Task: estimate the ML-DFT-r2SCAN result for Cs6Ge2Se7 [P21/c, monoclinic].
Answer: pressure coefficient of the band gap dE_g/dP 71 meV/GPa

Task: estimate the ML-DFT-r2SCAN result for GaS6ScY2 [R3, rhombohedral].
Answer: pressure coefficient of the band gap dE_g/dP -1 meV/GPa

Q: What does ML-r²SCAN+U give for Co6Ni7O24P3 [R3, rhombohedral]?
A: The pressure coefficient of the band gap dE_g/dP is -1 meV/GPa.

Task: estimate the ML-DFT-r2SCAN result for Al3Lu5O14Sr2 [R3m, rhombohedral].
Answer: pressure coefficient of the band gap dE_g/dP 16 meV/GPa

Q: What does ML-r²SCAN+rVV10 give for Cu2GeSe4Sr [Ama2, orthorhombic]?
A: The pressure coefficient of the band gap dE_g/dP is 1 meV/GPa.

Task: estimate the ML-DFT-r2SCAN result for GaLuMgS4 [Imma, orthorhombic].
Answer: pressure coefficient of the band gap dE_g/dP 5 meV/GPa

Q: What does ML-r²SCAN+U give for CdF4Li2 [I4/mmm, tetragonal]?
A: The pressure coefficient of the band gap dE_g/dP is 26 meV/GPa.

Q: What does ML-DFT-r2SCAN give for Ho2S3 [P21/m] (remark: 4f levels left out)?
A: The pressure coefficient of the band gap dE_g/dP is -42 meV/GPa.